Estimates from a network trained on simulations (not simulated directly):

Task: estimate the ML-r²SCAN+rVV10 result for amorphous ZrYOxNy (Zr:Y = 93:7, O:N = 50:50) (remark: a learned potential made the glass).
Answer: formation energy per atom -2.63 eV/atom

Task: estimate the ML-r²SCAN+rVV10 result for amorphous Sn85N15 at 2.543 g/cm³ (remark: a learned potential made the glass).
Answer: formation energy per atom 0.23 eV/atom

Task: estimate the ML-r²SCAN result for amorphous Co₇₇Y₉Al₆B₈ alloy (at.%) (remark: a learned potential made the glass).
Answer: formation energy per atom -0.01 eV/atom

Q: What does ML-r²SCAN+rVV10 give for a-(Ta₂O₅)₀.₉₂₃(HfO₂)₀.₀₇₇ (remark: a learned potential made the glass)?
A: The formation energy per atom is -3.05 eV/atom.

Q: What does ML-r²SCAN+rVV10 give for amorphous Ga12Te77Se11 (remark: a learned potential made the glass)?
A: The formation energy per atom is -0.04 eV/atom.

Q: What does ML-r²SCAN+rVV10 give for amorphous In43Ga36Sn15Hf6 oxide (remark: a learned potential made the glass)?
A: The formation energy per atom is -1.99 eV/atom.

Q: What does ML-r²SCAN give for amorphous Fe66B13Co9Ta12 (remark: a learned potential made the glass)?
A: The formation energy per atom is 0.06 eV/atom.

Q: What does ML-r²SCAN+rVV10 give for a-(BaO)₀.₆₀₂(In₂O₃)₀.₁₃₆(SiO₂)₀.₁₄₈(HfO₂)₀.₁₁₄ (remark: a learned potential made the glass)?
A: The formation energy per atom is -2.89 eV/atom.